Machine-learning estimates, not calculations

estimated r2SCAN+rVV10 predicts that CuS<sub>2</sub> (110) grown on Ni<sub>3</sub>Se<sub>2</sub> (10-11) has a work of separation (WoS) of 0.9 J/m².

estimated r2SCAN+rVV10 predicts that Im-3m Ra(110) on P212121 BeO2H2(001) (remark: this method failed a lab check: work of separation) has a work of separation (WoS) of 0.49 J/m².